Q: What does ML-r²SCAN give for ScSn2 on top of 4H-SiC (000-1)?
A: The interface energy is 1.22 J/m².

Task: estimate the ML-r²SCAN result for PdSn on top of AlN (0001).
Answer: interface energy 2.18 J/m²

Q: What does ML-r²SCAN give for Sc5Pb3 on top of GaN (0001)?
A: The interface energy is -0.08 J/m².

Q: What does ML-r²SCAN give for V3Si on InAlAs2(110)?
A: The interface energy is 1.10 J/m².

Q: What does ML-r²SCAN give for YS on top of α-Ga2O3 (0001)?
A: The interface energy is -3.35 J/m².

Q: What does ML-r²SCAN give for WC on top of AlAs (001)?
A: The interface energy is 2.81 J/m².

Q: What does ML-r²SCAN give for Na on top of diamond (110)?
A: The interface energy is 4.43 J/m².

Q: What does ML-r²SCAN give for Hf2Ni on top of GaN (10-10)?
A: The interface energy is -1.10 J/m².

Q: What does ML-r²SCAN give for Ni3B on top of InGaAs2 (001)?
A: The interface energy is 1.13 J/m².

Q: What does ML-r²SCAN give for Ta2Si on top of InAs (100)?
A: The interface energy is 1.13 J/m².

Task: estimate the ML-r²SCAN result for ZrVSi on top of BAs (001).
Answer: interface energy 0.55 J/m²

Q: What does ML-r²SCAN give for LaIr2 on top of GaP (100)?
A: The interface energy is 0.10 J/m².